| compound | symmetry | method | remark | result |
|---|---|---|---|---|
| La3Ni4Sb4 | Cmce | ML-r2SCAN | - | plasma frequency 2.1 eV |
| In0.375Ga0.625As/In0.3125Ga0.6875P on GaAs(110) | - | ML-HSE06+SOC | this method failed a lab check | hole barrier from the first layer into the second 0.6 eV |
| Fe2NiAs3S9 | Pmc21 | ML-r2SCAN+rVV10 | - | predicted band gap 0.0 eV |
| MgGe2Mo3S7 | P42/nmc | ML-r2SCAN and r2SCAN+rVV10 | - | electronic permittivity 11 |